# Estimates from a network trained on simulations for possibly hypothetical materials (not calculations)

[ML-r²SCAN] Hg solute in Ta at 600 K: free energy of grain boundary segregation = -0.50 eV
[ML-r²SCAN] BaCaHf2Sn2 [P1]: ħω_p = 1.37 eV
[ML-r2SCAN+rVV10] CaH2 (001) on top of CaMoO4 (001) (remark: this method failed a lab check): W_sep = 0.93 J/m^2
[ML-r²SCAN] titanium platinum carbide (Ti3PtC) [Cmcm], (001) slab: γ_surf = 2.38 J/m^2